formula	space group	functional	colour CIELAB (L*)
ScZr3C	Pmn21	ML-r2SCAN	75.0
orthorhombic La₈Au₂Al	Imm2	ML-r2SCAN	85.3
NbIrAu	P-62m	ML-r2SCAN	79.1
rhombohedral Ba₃Y₃Cu₂Pt₈Au₈	R3m	ML-r2SCAN	77.1
Ni5RbBi4	I4	ML-r2SCAN	73.4
monoclinic Ga₇FeCoRh₇	C2/m	ML-r2SCAN	76.1
orthorhombic La₂Mg₄NiPt	Amm2	ML-r2SCAN	82.5
orthorhombic CaGaAl₄	Cmmm	ML-r2SCAN	88.6
tetragonal CaMg₇Al₂P	I4mm	ML-r2SCAN	87.0
monoclinic Mg₂Mn₅Cr₅As₄	C2/m	ML-r2SCAN	74.1
orthorhombic RbRuO₄	Cmcm	ML-r2SCAN	42.9
orthorhombic SnRhAl₄	Pmma	ML-r2SCAN	83.2